Crystal; Theory; Work of separation without relaxation [J m⁻²]
ML Sb2Te3/Ag(111); ML-r2SCAN+rVV10; 0.83
ML PtSe2/TiC(100); ML-r2SCAN+rVV10; 0.65
ML GaS/Ti2CCl2; ML-r2SCAN+rVV10; 0.23
monolayer GaSe on ZrSiTe; ML-r2SCAN+rVV10; 0.25
ML InSe/Tl(10-10); ML-r2SCAN+rVV10; 0.36
ML ZrS3/ZrSiSe; ML-r2SCAN+rVV10; 0.30
ML SnS2/In(001); ML-r2SCAN+rVV10; 0.86
ML ZrNCl/HfSiS; ML-r2SCAN+rVV10; 0.24